Gd3Ga13O24 in No. 1 was studied in ML-r2SCAN and HSE06, where its largest effective transverse piezoelectric coefficient of a clamped film equals 0.8 C/m2.
Within ML-r2SCAN+rVV10 and r2SCAN, As2SeO7 in No. 31 is found to have a largest effective transverse piezoelectric coefficient of a clamped film of 0.4 C/m2.
Zn5SeTe4 in No. 156 was studied in ML-r2SCAN, where its largest effective transverse piezoelectric coefficient of a clamped film equals 0.07 C/m2.
Within ML-r2SCAN+rVV10 and r2SCAN, MgGa2TeSe3 in No. 1 is found to have a largest effective transverse piezoelectric coefficient of a clamped film of 0.18 C/m2.